Rough figures, taken from calculations and perturbed at random

According to approximate r2SCAN, Ni_Ta with a neighbouring V_Ta in bcc Ta has a kinetic barrier to long-range diffusion (in all three dimensions) of 1.85 eV. According to approximate HSE06, N at an interstitial site in the first coordination shell of the S-on-O substitution in monoclinic HfO2 (space group P21/c) (remark: S_O–N_i(+1) can rearrange into a lower defect; S_O–N_i can rearrange into a lower defect; N_i can rearrange into a lower defect; a level of S_O–N_i may be missing) has a complex binding energy, S_O(0) + N_i(+1) → S_O–N_i(+1) of 1.36 eV. According to approximate HSE06, the first-neighbour pair formed by an extra H atom between lattice sites and a single H interstitial in beta-Si3N4 has an energy lowering upon pairing, H_i(-1) + H_i(-1) → H_i–H_i(-2) of -0.05 eV. At the approximate r2SCAN level, the +1 state of mobile interstitial Ti in zinc-blende BAs (unpaired electrons: 3) (remark: If the spin changes on the way, to 1 unpaired electrons, the barrier in r2SCAN could be as low as 2.75 eV; If the spin changes on the way, to 1 unpaired electrons, the barrier in HSE06 could be as low as 2.76 eV) shows a kinetic barrier to long-range diffusion (in all three dimensions) of 3.37 eV. At the approximate HSE06 level, a Ge atom occupying a Zr site next to a missing Zr atom in monoclinic ZrO2 (remark: the host may rearrange around Ge_Zr–v_Zr(0); the host may rearrange around v_Zr(0); v_Zr can rearrange into a lower defect) shows a complex binding energy for total charge 0 of 0.85 eV. At the approximate HSE06 level, S atom at an interstitial site with charge +2 in wurtzite BeO shows a migration energy (along [1 1 0]) of 0.8 eV. At the approximate HSE06 level, Cl on S's site next to Cl on S's site in bulk 2H-WS2 shows a reaction energy gain for Cl_S(0) + Cl_S(0) → Cl_S–Cl_S(0) of 0.29 eV. According to approximate HSE06, the V_Se-V_Zn complex in zinc-blende ZnSe has a charge-neutral pair binding energy of 3.77 eV. At the approximate HSE06 level, B occupying one C site immediately neighbouring a vacant C site in diamond (C) shows a neutral complex dissociation energy of 3.22 eV. At the approximate HSE06 level, Hf on Y's site next to N on O's site in bixbyite Y2O3 shows a ε(+3/+1) above the valence band maximum of 1.53 eV. At the approximate HSE06 level, Co on interstitial sites in the +1 charge state in BN (zinc-blende, unpaired electrons: 2) shows a rate-limiting migration barrier (in all three dimensions) of 1.42 eV. According to approximate HSE06, a complex of Si on the La site and a H interstitial in hexagonal La2O3 has a fixed-charge binding energy (q = +2) of 0.36 eV. According to approximate HSE06, the 1NN complex of B occupying one Si site with an interstitial H atom in Si2N2O (space group Cmc21) has a binding energy (positive if they attract) (B_Si(0) + H_i(+1) → B_Si–H_i(+1)) of 0.64 eV. According to approximate HSE06, a complex of Hf substituting for Ge and a single Al atom replacing Ge at nearest-neighbour separation in alpha-quartz GeO2 (space group P3121) has a binding energy (positive if they attract) (Fermi level at mid-gap) of -0.21 eV. At the approximate r2SCAN level, interstitial H atoms in charge state +1 in Si (diamond-cubic) shows a long-range migration barrier (in all three dimensions) of 0.93 eV. According to approximate HSE06, one O atom in an interstitial position paired with a single O interstitial at nearest-neighbour distance in diamond-cubic Ge (space group Fd-3m) has a binding energy (positive if they attract) (Fermi level at mid-gap) of 0.7 eV. According to approximate r2SCAN, N migration by the interstitial mechanism in CaF2 (space group Fm-3m) (fluorite-type, charge -1, unpaired electrons: 2) has a migration enthalpy (in all three dimensions) of 0.58 eV. At the approximate HSE06 level, Te substituting for As adjacent to a vacant Al site in zinc-blende AlAs shows a position of the 0/-1 level above the VBM of 0.95 eV. According to approximate HSE06, Zr at an Al site paired with interstitial H in wurtzite AlN has a pair binding energy for a Fermi level at the valence band's top of -0.59 eV. According to approximate r2SCAN, substitutional In on the Ti sublattice diffusing with a Ti vacancy in charge state -5 in TiO2 (space group I41/amd) (anatase) (remark: The guest and the vacancy have formal charges of one sign, so they may repel, and be kept together only by the definition) has an activation energy for migration (along [0 1 0]) of 2.29 eV. According to approximate r2SCAN meta-GGA, interstitial vanadium diffusion in GaP (2+ charge state, unpaired electrons: 3) has an E_m (3D) of 1.27 eV. According to approximate HSE06, substitutional C on the Si site paired with interstitial N at nearest-neighbour distance in 4H-SiC (remark: C_Si–N_i(+2) can rearrange into a lower defect; the host may rearrange around C_Si–N_i(+2); C_Si–N_i can rearrange into a lower defect; N_i can rearrange into a lower defect) has a binding energy associated with C_Si(0) + N_i(+2) → C_Si–N_i(+2) of 3.42 eV. At the approximate HSE06 level, a single Sn atom replacing Ga and a single Al atom replacing Zn on neighbouring sites in InGaZnO4 (space group P2/m) (an ordered alloy) shows a binding energy (positive if they attract) (Fermi level at the conduction band's bottom) of -0.24 eV. At the approximate r2SCAN level, La substituting Sn and migrating via a Sn vacancy, q = -5 in SnO2 (rutile) (remark: The guest and the vacancy have formal charges of one sign, so they may repel, and be kept together only by the definition) shows a migration barrier (along [0 0 1]) of 3.28 eV. According to approximate HSE06, a nearest-neighbor pair of a nitrogen atom occupying an oxygen site and substitutional lithium on the gallium sublattice in beta-Ga2O3 has a -2/-3 level relative to the VBM of 3.93 eV. According to approximate HSE06, the interstitial Sn atom in charge state +4 in ZrSiO4 (zircon-type) (remark: In r2SCAN a form with the displaced host atom further from the guest, or the host further rearranged, lies up to 0.6 eV below the lowest compact form) has a migration barrier (along [0 0 1]) of 0.37 eV. According to approximate r2SCAN, Ga_i [+1] in MgO (rock-salt) has a kinetic barrier to long-range diffusion (in all three dimensions) of 1.53 eV. At the approximate HSE06 level, a Cl_O substitution paired with Ga at an Al site in alpha-Al2O3 (space group R-3c) shows a binding energy when E_F lies at mid-gap of -0.04 eV. According to approximate r2SCAN, interstitial W atoms, q = +2 in LaAlO3 (space group R-3c) (rhombohedral, unpaired electrons: 2) (remark: If the spin changes on the way, to 0 unpaired electrons, the barrier in r2SCAN could be as low as 1.05 eV, or lower if opposite spins part; If the spin changes on the way, to 0 unpaired electrons, the barrier in HSE06 could be as low as 1.02 eV, or lower if opposite spins part) has a migration barrier (along [1 2 -1]) of 1.56 eV. According to approximate HSE06, Ge migration by the interstitial mechanism in Y3Al5O12 (space group Ia-3d) (garnet, charge +2) has a kinetic barrier to long-range diffusion (along [1 1 -1]) of 0.57 eV. According to approximate HSE06, a Si vacancy next to an extra, interstitial F atom in zinc-blende SiGe (an ordered alloy) (remark: v_Si–F_i(+1) can rearrange into a lower defect; v_Si–F_i(0) can rearrange into a lower defect) has a ε(+1/0) referenced to the valence band edge of 0.27 eV. At the approximate HSE06 level, substitutional gallium on the hafnium sublattice next to silicon replacing a hafnium atom in HfZrO4 (space group Pc) (an ordered alloy) shows a binding energy, neutral complex from neutral partners of 1.11 eV.